## amorphous 54TiO<sub>2</sub>-29SiO<sub>2</sub>-17HfO<sub>2</sub> (mol%)
ML-r2SCAN+rVV10 results
remark: a learned potential made the glass
mean cation coordination number: 5.11

## a-Al<sub>0.8</sub>Si<sub>0.2</sub>O<sub>0.903</sub>N<sub>0.465</sub>
ML-r2SCAN+rVV10 results
remark: a learned potential made the glass
mean cation coordination number: 4.29

## amorphous 19Al<sub>2</sub>O<sub>3</sub>-34.5MgO-28.6HfO<sub>2</sub>-17.9SiO<sub>2</sub> (mol%)
ML-r2SCAN+rVV10 results
remark: a learned potential made the glass
mean cation coordination number: 4.97

## amorphous 92Al<sub>2</sub>O<sub>3</sub>-8Ta<sub>2</sub>O<sub>5</sub> (mol%)
ML-r2SCAN+rVV10 results
remark: a learned potential made the glass
mean cation coordination number: 4.72

## amorphous 65B<sub>2</sub>O<sub>3</sub>-29La<sub>2</sub>O<sub>3</sub>-6Bi<sub>2</sub>O<sub>3</sub> (mol%)
ML-r2SCAN+rVV10 results
remark: a learned potential made the glass
mean cation coordination number: 4.69

## amorphous 85.7SiO<sub>2</sub>-11.4P<sub>2</sub>O<sub>5</sub>-2.9Li<sub>2</sub>O (mol%)
ML-r2SCAN+rVV10 results
remark: a learned potential made the glass
mean cation coordination number: 4.00

## amorphous Na40Si39B21 oxide
ML-r2SCAN+rVV10 results
remark: a learned potential made the glass
mean cation coordination number: 4.24

## amorphous 60.1SiO<sub>2</sub>-25.9Na<sub>2</sub>O-9.1La<sub>2</sub>O<sub>3</sub>-4.9Al<sub>2</sub>O<sub>3</sub> (mol%)
ML-r2SCAN+rVV10 results
remark: a learned potential made the glass
mean cation coordination number: 4.85